Surrogate-model predictions

film of Be (0001) on CaF₂ (111) / surrogate r2SCAN+rVV10 (remark: this method failed a lab check: a work of adhesion's change between two substrates) / work of separation W_sep 0.43 J/m²
ZnSnSb₂ (110) deposited on K₃OI (110) / surrogate r2SCAN+rVV10 / work of separation W_sep 0.32 J/m²
NdMg₂ (100) deposited on TiRe (110) / surrogate r2SCAN+rVV10 / work of separation W_sep 2.91 J/m²
VRh₃ (100) deposited on LuS (100) / surrogate r2SCAN+rVV10 / work of separation W_sep 3.08 J/m²
YB₂ (101̄1) deposited on ScN (100) / surrogate r2SCAN+rVV10 (remark: this method failed a lab check: work of separation) / work of separation W_sep 1.49 J/m²
Im-3m Li(100) on Fm-3m BaO(100) / surrogate r2SCAN+rVV10 (remark: this method failed a lab check: work of separation) / work of separation W_sep 0.86 J/m²
ZrTe (101̄1) deposited on Nb₅Ge₃ (101) / surrogate r2SCAN+rVV10 / work of separation W_sep 3.28 J/m²
Ti₃Al (0001) deposited on ZnGa₂O₄ (111) / surrogate r2SCAN+rVV10 (remark: this method failed a lab check: work of separation) / work of separation W_sep 3.54 J/m²
LaS (100) deposited on Hf₂Si (211) / surrogate r2SCAN+rVV10 / work of separation W_sep 1.65 J/m²
Pm-3m CsBr(110) on Pnma LaLuO3(100) / surrogate r2SCAN+rVV10 / work of separation W_sep 0.68 J/m²
LaSF (101) deposited on CaSe (100) / surrogate r2SCAN+rVV10 / work of separation W_sep 1.05 J/m²
cubic La (100) deposited on Ti₅Te₄ (110) / surrogate r2SCAN+rVV10 / work of separation W_sep 1.63 J/m²
film of Na (110) on Nb₂C (011̄1) / surrogate r2SCAN+rVV10 (remark: this method has passed no lab check, and failed one on pairs that react) / work of separation W_sep 1.24 J/m²
V₂O₅ (001) deposited on KPrS₂ (0001) / surrogate r2SCAN+rVV10 / work of separation W_sep 0.65 J/m²
P-62m Pt2Ge(10-11) on Fm-3m ZrC(100) / surrogate r2SCAN+rVV10 / work of separation W_sep 3.04 J/m²
LaRh (001) deposited on TaAs₂ (201̄) / surrogate r2SCAN+rVV10 / work of separation W_sep 2.37 J/m²
TaMoN (001) deposited on Tl (0001) / surrogate r2SCAN+rVV10 / work of separation W_sep 1.14 J/m²
TaNi₂ (112) deposited on YbHg (100) / surrogate r2SCAN+rVV10 / work of separation W_sep 2.91 J/m²
P4/mmm K2PdCl4(100) on F-43m ZnSe(111)A / surrogate r2SCAN+rVV10 / work of separation W_sep 0.26 J/m²
TiAlN₂ (001) [rock salt (100)] deposited on SrSe (100) / surrogate r2SCAN+rVV10 (remark: this method failed a lab check: work of separation) / work of separation W_sep 0.67 J/m²
ZnSiO₃ (110) deposited on MgS (100) / surrogate r2SCAN+rVV10 / work of separation W_sep 0.67 J/m²
ZnSe (100) deposited on KMgF₃ (110) / surrogate r2SCAN+rVV10 / work of separation W_sep 0.46 J/m²
Cr (100) deposited on Sr (0001) / surrogate r2SCAN+rVV10 / work of separation W_sep 1.44 J/m²
HfW₂ (111) deposited on cubic ZnS (110) / surrogate r2SCAN+rVV10 (remark: this method failed a lab check: work of separation) / work of separation W_sep 2.71 J/m²